Estimates, from a fitted model

# ML-estimated energy of formation [eV atom⁻¹]
K4MgZnBr8 | -1.84
BF7Se | -2.23
Co2GeGa | -0.29
Nb3Cu8 | -0.01
Pd(SeO4)2 | -0.58
NaC2 | 0.14
LaCl | -1.88
NdCo2OF7 | -2.85
LaFeS3 | -1.56
Os0.77Ir0.23 | -0.04
La2AlN3 (space group #15) | -1.60
Ta5Rh (space group #65) | -0.22
Zr3Si | -0.63
AgEuF4 | -3.09
SiI2N2 | -0.14
Sr2H3Cl | -1.19
ZrAg4 | -0.08
MnRuO4 | -1.46
AuCl4Cs | -1.09
LuHg2I7 | -0.77
InZn2 | -0.01
CaAlTiO4F | -3.49
Sn(SeS3)2 | -0.14
Eu2Mo5Se18 | -0.64